Surrogate-model predictions

crystal  method  remark  work per unit area to separate the interface into two free surfaces [J/m2]
I4/mcm Zr2Ni(211) on Pnnm RuAs2(010)  surrogate r²SCAN+rVV10  this method failed a lab check: work of separation  3.3
antiperovskite Ti3AlC(110) grown on TaN(11-20) (P-6m2)  surrogate r²SCAN+rVV10  -  5
cubic Laves phase ScNi2(111) grown on β-BiF3(100)  surrogate r²SCAN+rVV10  this method failed a lab check: work of separation  3.4
cubic BaSnO3(100) grown on hexagonal CuScO2(11-22)  surrogate r²SCAN+rVV10  -  2.2
FeB-type ZrGe(010) grown on rhombohedral Ag3AsSe3(11-20)  surrogate r²SCAN+rVV10  this method failed a lab check: work of separation  1.6
α-W(110) grown on tetragonal Nb4N5(100)  surrogate r²SCAN+rVV10  -  3.2
Fm-3m Cu(110) on P-6m2 MoC(10-11)  surrogate r²SCAN+rVV10  -  3.1
TaN(10-10) (P-6m2) grown on α-Al(110)  surrogate r²SCAN+rVV10  -  2.1
delafossite PtCoO2(0001) grown on tetragonal WSi2(101)  surrogate r²SCAN+rVV10  -  5.8
Pm-3m NbRh3(110) on P6/mmm LaZn5(0001)  surrogate r²SCAN+rVV10  -  3.9
tetragonal TiAl(001) grown on body-centered cubic Li(110)  surrogate r²SCAN+rVV10  -  2.3
tetragonal BiOCl(001) grown on β-Li3Sb(110)  surrogate r²SCAN+rVV10  -  0.5
cubic MgPd(100) grown on rhombohedral BaTiF6(10-10)  surrogate r²SCAN+rVV10  this method failed a lab check: work of separation  0.8
Fm-3m Ca(110) on R-3 CaSnO3(10-14)  surrogate r²SCAN+rVV10  this method failed a lab check: work of separation  2.3
P63/mmc NbSe2(0001) on Pnma Ca2Ge(001)  surrogate r²SCAN+rVV10  this method failed a lab check: work of separation  1.3
low-temperature CrI3(0001) grown on monoclinic BiVO4(010)  surrogate r²SCAN+rVV10  -  0.3